Machine-learning estimates for real and hypothetical materials:

We ran ML-r2SCAN on a Mg3Cr gate on a-HfSiO4, interfacial oxygen 7 nm⁻² (remark: a learned potential made the glass) and found that its unrelaxed work of separation is 2.16 J/m².
We ran ML-HSE06 on an orthorhombic BaSO4(100) slab (space group Pnma) (from the bulk band edges) and found that its ionization potential is 6.56 eV.
When monoclinic Ba4Ge3O10 (space group P2/c) is calculated with ML-r2SCAN, the energy of formation is -2.58 eV per atom.
We ran ML-r2SCAN on cubic K10YSn12 (space group I-43m) and found that its static permittivity is 13.3.
When a cubic antiperovskite Ca3PN(210) slab (from the bulk band edges) is calculated with ML-HSE06, the ionization potential is 2.81 eV.
When monoclinic In2MoTc2N6 (space group Cm) is calculated with ML-r2SCAN, the shear modulus is 78 GPa.
We ran ML-r2SCAN+rVV10 on monoclinic TlYCl6 (space group P21/c) and found that its hole mass is 4.2 m_e.
We ran ML-r2SCAN+rVV10 on PbGeSe2 (space group R3m) and found that its bulk modulus is 38.2 GPa.
When the interface between diyttrium carbide and diamond(110) is calculated with ML-r2SCAN with HSE06 band edges (remark: this method failed a lab check), the electron barrier is 4.08 eV.
When the interface between niobium dihydride and O-terminated diamond(110) is calculated with ML-r2SCAN with HSE06 band edges (remark: this method failed a lab check), the electron barrier is 3.73 eV.
When the junction between strontium hafnate and potassium niobate on a (001) SrZr0.5Sn0.5O3 substrate is calculated with an ML model of a dielectric-dependent hybrid + SOC (remark: this method failed a lab check), the hole barrier from the first layer into the second is -0.69 eV.
We ran ML-HSE06 + SOC on Al0.4375Ga0.5625As0.0625Sb0.9375/In0.3125Al0.6875As0.5Sb0.5 on In0.375Al0.625As(001) (remark: this method failed a lab check) and found that its electron barrier from the first layer into the second is 0.00 eV.
When Ga on S's site in SrGa4S7 (space group Pmn21) is calculated with ML-r2SCAN with HSE06 band edges (remark: further charges may be stable), the transition level above valence band (+1/0) is 2.03 eV.
When tetragonal Ti2Mn2Al3Mo8W (space group P4/mmm) is calculated with ML-r2SCAN, the energy of formation is -0.13 eV per atom.
When a strontium(001)/Zr-terminated strontium zirconate (010) stack is calculated with ML-r2SCAN+rVV10 (remark: this method failed a lab check), the work of separation is 1.38 J/m².
We ran ML-r2SCAN on the interface between Y5Si3 and beryllium telluride (001) and found that its interface energy is -0.52 J/m².
When a monoclinic Cs6HgS4(013) slab (space group P2/c) (from the bulk band edges) is calculated with ML-r2SCAN+rVV10, the ionization potential is 2.85 eV.
When a beryllium(0001)/strontium oxide (001) stack is calculated with ML-r2SCAN+rVV10 (remark: this method failed a lab check), the work of separation is 0.81 J/m².
When monoclinic Eu3I2F4 (space group P21/c) is calculated with ML-r2SCAN+rVV10, the bulk modulus is 43.5 GPa.
We ran ML-r2SCAN on a monoclinic Y2Sc3Se6(010) slab (space group C2/m) and found that its work function is 3.10 eV.
When monoclinic BaSrH2Se (space group C2) is calculated with ML-HSE06, the estimated band gap is 3.19 eV.
When monoclinic FeYCl6 (space group C2/c) is calculated with ML-r2SCAN+U+rVV10, the mean electron mass is 24.1 electron masses.
When the (131) surface of Mn2Ge (space group Fmmm) is calculated with ML-RPBE, the adsorption energy of H by RPBE is -0.49 eV.
When the (110) surface of TiGa2Si (space group P4mm) is calculated with ML-r2SCAN, the work function is 4.15 eV.